Crystal	Space group	Case	Theory	Lattice heat diffusivity [mm²/s]
rock-salt RaS	-	at 300 K	ML-r2SCAN meta-GGA	5.4
MgSiO3	P-1	at 300 K	ML-r2SCAN meta-GGA	3.21
RbCa4SbO7	P6_3mc	at 300 K	ML-r2SCAN meta-GGA	1.72
ScTiSb2AsS8	Pna2_1	at 300 K	ML-r2SCAN meta-GGA	0.67